Surrogate-model predictions

2H-WSe2, nearest-neighbor pair of a C_i interstitial and a V_W vacancy by ML-predicted HSE06 (remark: shallow levels aren't counted) → position of the -1/-2 level above the VBM 1.37 eV
monoclinic hafnium oxide (P2$_{1}$/c), Ca-for-Hf substitution complexed with a vanadium interstitial defect by ML-predicted HSE (remark: shallow levels aren't counted) → (0/−) CTL above the VBM 3.8 eV
4H-SiC (P63mc), Se substituting for Si beside Be in place of one Si atom by surrogate HSE06 (remark: shallow levels aren't counted) → +1/0 level relative to the VBM 0.26 eV
HfZrO4 (Pc), La at a Zr site next to an O interstitial, an ordered alloy by estimated HSE06 (remark: shallow levels aren't counted) → -1/-3 level, VBM-referenced 2.37 eV
ZrSiO4 (I41/amd), Fe on the Zr site beside Be on the Si site by estimated HSE06 (remark: shallow levels aren't counted) → ε(+1/0) referenced to the valence band edge 0.71 eV
wurtzite GaN (P63mc), Si_N-Ti_Ga complex by surrogate HSE06 (remark: shallow levels aren't counted) → +1/0 level, VBM-referenced 0.95 eV
tetragonal SrTiO3, iron replacing a titanium atom next to a hafnium atom occupying a titanium site by ML-predicted HSE06 (remark: shallow levels aren't counted) → location of ε(+1/-1) above the valence band edge 0.87 eV
SiGe, ordered as zinc blende (the real alloy is random), As on Ge's site next to interstitial Mn by surrogate HSE06 (remark: shallow levels aren't counted) → +2/+1 ionization level above the VBM 0.45 eV